Output of a DFT surrogate (not calculations)

At the ML model of a dielectric-dependent hybrid + spin-orbit coupling level, the LaScO3–Ba0.5Ca0.5Sn0.75Ge0.25O3 heterointerface (substrate: PbZr0.25Ti0.75O3(001)) (remark: this method failed a lab check) shows a VBM of the first layer relative to the second layer of 0.70 eV.
At the ML-r2SCAN meta-GGA level, the (100) surface of WNi8Tl (Cmmm) shows a WF of 4.38 eV.
At the ML-r2SCAN meta-GGA level, a film of Hf2Si on In2AsP(110) shows an interfacial energy of 0.49 J/m2.
According to ML-r2SCAN with HSE06 band edges, a Si_V center in LaV3O9 (No. 11) (remark: further charges may be stable) has a transition level ε(0/-) measured from the VBM of 1.56 eV.
At the ML-r2SCAN+rVV10 level, SeI (P-1) shows a hole mass of 1.09 m_0.
At the ML-r2SCAN meta-GGA level, Cd6SiO8 (No. 225) shows a shear modulus of 53 GPa.
At the ML-r2SCAN meta-GGA level, crystalline MoTaC2 on amorphous ZrO2 with 7 O/nm² between them (remark: a learned potential made the glass) shows an unrelaxed W_ad of 2.71 J/m2.
At the ML-r2SCAN meta-GGA level, Rb2Mo(IO3)6 (No. 148) shows an estimated band gap E_g of 0.97 eV.
According to ML-r2SCAN meta-GGA, an amorphous SiO2/HfO2 stack with an oxide layer whose cations are 50% silver and 50% zirconium (remark: a learned potential made the glass; this method failed a lab check; the HfO2 is largely crystalline) has a shift in threshold voltage of -0.677 V.
At the ML-r2SCAN+rVV10 level, ZnB2Se4 (I-42m) shows a mean κ_lat at room temperature with no phonon–isotope scattering (r2SCAN phonon BTE) of 15.0 W m-1 K-1.
According to ML-r2SCAN meta-GGA, a neutral V_Fe center in MoFeB (No. 63) (Fe-rich chemical potentials) has a formation energy E_f of 1.83 eV.
According to an ML model of the study of adsorption in HSE06+D4 (starting from r2SCAN's structures), the (101) facet of La2Ni2Ga (No. 2) has a CO adsorption energy (HSE06+D4) of -2.41 eV.
According to ML-r2SCAN meta-GGA, the (110) facet of BiSrSbO6 (No. 102) has a surface formation energy of 0.89 J/m2.
At the ML-r2SCAN+rVV10 level, the SeO2 bilayer (remark: this method failed a lab check) shows a work of separation of 0.340 J/m2.
According to ML-HSE06 hybrid DFT, AsSeS glass (atomic ratio As:Se:S = 18:45:37) (remark: a learned potential made the glass) has an estimated band gap (tail states excluded) of 2.43 eV.
At the ML-r2SCAN+rVV10 level, Fm-3m Au(111) on P63/mmc K3Sb(10-10) (remark: this method failed a lab check) shows a work of separation of 0.88 J/m2.
According to ML-r2SCAN+rVV10, amorphous Ti59Bi41 oxide (remark: a learned potential made the glass) has a formation energy relative to the pure elements of -2.60 eV atom⁻¹.
At the ML-HSE06 hybrid DFT level, Al2GeS4(SH)2 (No. 198) shows a high-frequency relative permittivity of 4.43.
According to ML-HSE06 hybrid DFT, the (01-111) facet of Y3LaN4 (No. 166) (from the bulk band edges) has an ionization energy of 3.33 eV.
At the ML-r2SCAN meta-GGA level, Zr2Pd9Ru (P4/mmm) shows an estimated band gap E_g of 0.00 eV.
According to ML-r2SCAN with HSE06 band edges, a film of PtAl2 on H-terminated diamond(001) (remark: this method failed a lab check) has an electron Schottky barrier of 4.85 eV.
According to ML-r2SCAN+rVV10, CuAlSiSe4 (No. 82) has a shear modulus of 27.8 GPa.
At the ML-r2SCAN with HSE06 band edges level, a film of GdB2 on SiGe(110) (remark: this method failed a lab check; 4f levels left out) shows an electron Schottky barrier of 0.67 eV.
According to ML-r2SCAN meta-GGA, Zn and Co on each other's sites in BaCoZnGa2 (No. 123) (charge: 0) has a total energy change on exchanging the positions of two nearby atoms of 1.66 eV.